Properties predicted by machine learning for real and hypothetical materials (not simulated directly).

We ran ML-r²SCAN+rVV10 shifted to the HSE06 gap on P14H12N2O5Se (space group P21) and found that its photon energy at which the direct absorption coefficient reaches 10 μm⁻¹ is 3.8 eV.
When the Cd0.6875Zn0.3125Se/MgTe0.5625S0.4375 interface, coherently strained to (001)-oriented Zn0.25Cd0.75Se is calculated with ML-HSE06 with spin–orbit coupling, the estimated bandgap of MgS0.4375Te0.5625 is 2.7 eV.